Compound; Space group; System; Method; Lattice thermal conductivity [W/(m K)]
GaTe (gallium(II) telluride); C2/m; 300 K; ML-r2SCAN+rVV10; 5.1
Ba2B2O5; P21/c; at 300 K; ML-r2SCAN; 1.39
BaIn2Se4; P4/nbm; at 300 K; ML-r2SCAN+rVV10; 2.16
MgBeSi2As4; I-4; 300 K; ML-r2SCAN; 32.2
Cu3Cr2O9; P-1; at 300 K; ML-r2SCAN; 1.41
TlTeI; P21/c; 300 K; ML-r2SCAN+rVV10; 0.37
YSb3Se6; P21/m; at 300 K; ML-r2SCAN+rVV10; 1.06
Ca8N4Sn; F-43m; 300 K; ML-r2SCAN; 2.43
Cs2NaAlH6; P-31m; 300 K; ML-r2SCAN; 2.64
Fe5Ti3O12; P1; 300 K; ML-r2SCAN+U; 6.0
Ca2ScN2F; Pnma; at 300 K; ML-r2SCAN; 4.7
FrNbO4; P21/c; at 300 K; ML-r2SCAN; 0.74
MgFe2Cr3O8; P1; 300 K; ML-r2SCAN+U; 16.7
La3Sc3Al2SnO14; P321; 300 K; ML-r2SCAN; 1.39
SbTe; Pmmn; at 300 K; ML-r2SCAN+rVV10; 1.32
MgSi2; P21/c; 300 K; ML-r2SCAN; 5.3
CuAuF6; R-3; 300 K; ML-r2SCAN+U; 5.9
MgAcAlSe4; I-4; at 300 K; ML-r2SCAN+rVV10; 1.30
Sr2NCl (strontium nitride chloride); R-3m; 300 K; ML-r2SCAN+rVV10; 4.3
NiBeMnSnSe4; I-4; 300 K; ML-r2SCAN+rVV10; 1.85
TeSe3Cl; P1; 300 K; ML-r2SCAN+rVV10; 0.59
HfRbMoF6; P-31c; 300 K; ML-r2SCAN+U; 1.08
Tl2SiO3; P-1; 300 K; ML-r2SCAN+rVV10; 0.77
Ra2Mg2As2O; C2/m; 300 K; ML-r2SCAN; 2.14